Surrogate-model predictions

- hexagonal MgB2(10-11)/tetragonal CoSn2(110): estimated r2SCAN+rVV10 ideal work of separation (W_sep) 1.66 J/m2
- bct In(101)/tetragonal BPO4(100): estimated r2SCAN+rVV10 (remark: this method failed a lab check: work of separation) ideal work of separation (W_sep) 0.3 J/m2